Calculated results with some random noise added

## orthorhombic HfO2 in Pca21, substitutional Si on the Hf site adjacent to substitutional Sc on the Hf site
approximate HSE06 hybrid DFT results
remark: the host may rearrange around Sc_Hf–Si_Hf(+2); the host may rearrange around Sc_Hf(+1)
binding energy ((Sc_{Hf}-Si_{Hf})[2+] from Sc_{Hf}[+] + Si_{Hf}[+], energy released on pairing): 0.32 eV